Estimated by a model fitted to DFT

* film of LiPb (01-12) on Cu (111): estimated r²SCAN+rVV10 work per unit area to separate the interface into two free surfaces 1.81 J m-2
* film of Si₂N₂O (110) on Ca₂Si (001): estimated r²SCAN+rVV10 work per unit area to separate the interface into two free surfaces 2.14 J m-2
* film of NiMnSb (111) on Gd₂BiO₂ (101): estimated r²SCAN+rVV10 work per unit area to separate the interface into two free surfaces 2.12 J m-2
* film of Ni₅Ge₃ (100) on AuSn₄ (010): estimated r²SCAN+rVV10 work per unit area to separate the interface into two free surfaces 2.36 J m-2